Estimated by a model fitted to DFT

We ran surrogate r2SCAN+rVV10 on the orthorhombic NbB (010)/L10 MnPt (001) interface and found that its interfacial work of separation is 4.1 J m-2.